Crystal & Symmetry & Functional & Remark & Estimated energy band gap [eV] \\
\hline
MgCr9Hf10 & P6_3/mcm & ML-r²SCAN & - & 0.00 \\
Nb2WMo2O14 & C2/m & ML-r2SCAN+rVV10 & - & 1.89 \\
CaScIrO6 & P-31c & ML-r2SCAN+U & - & 0.00 \\
PCu4In & Cmmm & ML-r²SCAN & - & 0.00 \\
Nb2W2O11 & Pmn2_1 & ML-r²SCAN & - & 2.11 \\
Ta16Ga7SnW24 & P4/mmm & ML-r²SCAN & - & 0.00 \\
Nd2CuTiO6 & C2/c & ML-r²SCAN & 4f levels left out & 0.95 \\
CaIrPtAl2 & Pm & ML-r²SCAN & - & 0.00 \\